## Sr₅As₃O₁₂Cl (space group Pmmn, orthorhombic)
ML-r²SCAN results
remark: without LO-TO splitting
top optical phonon: 884 cm⁻¹

## MnFeNi6 (space group P4/mmm), neutral Mn vacancy, Mn-rich
ML-r²SCAN results
defect formation energy: 2.56 eV

## TlKBr₄ (space group Pnna, orthorhombic)
ML-r²SCAN+rVV10 results
remark: without LO-TO splitting
top optical phonon: 207 cm⁻¹

## Al (space group I4₁/amd, tetragonal), dilute-limit Si incorporation
ML-r²SCAN results
heat of solution from its element: 0.62 eV

## junction between AlₓGa₁₋ₓSb (x = 0.625) and InAs₁₋ₓPₓ (x = 0.6875), pseudomorphic on InP(110)
ML-HSE06 + SOC results
remark: this method failed a lab check
hole barrier from the first layer into the second: 0.88 eV

## RuZnSbO₆ (space group P4₂nm, tetragonal), 300 K
ML-r²SCAN+U results
isotopically pure lattice thermal conductivity: 14.2 W/(m K)

## PbAgTm (space group P6̄2m, hexagonal), (101̄1) face
ML-r²SCAN results
work function: 3.73 eV

## Np₃ZnS₆ (space group P2₁/m, monoclinic)
ML-r²SCAN results
predicted band gap: 0.00 eV

## junction between SrₓCa₁₋ₓTiO₃ (x = 0.5) and PbZrO₃, pseudomorphic on PbZr₀.₇₅Sn₀.₂₅O₃(001)
an ML model of a dielectric-dependent hybrid + SOC results
remark: this method failed a lab check
electron barrier from the first layer into the second: 0.71 eV

## C₁₃H₁₅ClF₄N₂ (space group P1, triclinic)
ML-r²SCAN+rVV10 results
mean electron mass: 6.4 electron masses

## amorphous 79La₂O₃·21Bi₂O₃
ML-r²SCAN+rVV10 results
remark: a learned potential made the glass
density: 6.68 g/cm³

## La₂OSe₂ (space group P2₁/c, monoclinic)
ML-r²SCAN results
electronic permittivity by r2SCAN: 6.37

## KF(100) [Fm3̄m]/BaMoO₄(001) [I4₁/a]
ML-r²SCAN+rVV10 with HSE06 band edges results
valence offset (film less substrate): -1.17 eV

## AlCeSiS₄ (space group P1̄, triclinic)
ML-HSE06 results
predicted band gap: 2.57 eV

## LuGa2Al (space group I-43m)
ML-r²SCAN results
bulk modulus: 80 GPa

## W₄VTa₃ (space group P4/mmm, tetragonal)
ML-r²SCAN results
shear modulus: 72 GPa